README: all listed values are machine-learned estimates of what the stated method would give and should not be cited as calculations or measurements. Some random noise has been added.

Our ML-predicted HSE06 estimate of the defect binding energy (pair and separate parts all uncharged, positive means bound) for the defect formed when a single Si vacancy captures an interstitial Ni atom in SiGe (F-43m) is 2.9 eV.
The best-site segregation energy (interface minus semiconductor interior) that ML-predicted r2SCAN assigns to an interface between Ca5Ge3 (relaxed from COD 1525750) and SiGe(001) containing B at an interstitial site (remark: an idealized interface) is -2.83 eV.
This section concerns N at a site normally held by O in the first coordination shell of Ca at a site normally held by Si in α-quartz SiO2 (remark: all defects neutral), whose defect-defect binding energy in ML-predicted HSE06 is 1.2 eV.
Within ML-predicted r2SCAN, the dopant segregation energy (positive if the dopant prefers the semiconductor interior to every interface site) for the Mo interstitial placed at the Ti3Ir-on-Si(110) interface (remark: an idealized interface) comes to -1.4 eV.
The ML-predicted r2SCAN prediction for the segregation energy (minimum dopant energy over interface sites minus its energy within the semiconductor) of an extra Al atom between lattice sites at the SiGe(001) face beneath a layer of Ta2Si (remark: an idealized interface) is -2.9 eV.
